Values estimated by a neural network for known or invented materials (not first-principles results)

| crystal | space group | functional | hole effective mass mp* [m_0] |
|---|---|---|---|
| monoclinic C12H12NO2P | P2_1, monoclinic | ML-r²SCAN+rVV10 | 8.7 |
| monoclinic Sr2GaBiO6 | P2_1/c, monoclinic | ML-DFT-r2SCAN | 2.22 |
| monoclinic BaNi2O4 | C2, monoclinic | ML-DFT-r2SCAN | 4.6 |
| GaSiAs2H7 | P-1 | ML-DFT-r2SCAN | 1.44 |
| monoclinic Gd2MoO5 | Cm, monoclinic | ML-DFT-r2SCAN | 4.0 |
| Sb(N3)3 | R-3 | ML-r²SCAN+rVV10 | 2.55 |
| orthorhombic Ba4H5P | Pnma, orthorhombic | ML-r²SCAN+rVV10 | 1.07 |
| monoclinic Ca4CdGa6O14 | P2_1/c, monoclinic | ML-DFT-r2SCAN | 8.6 |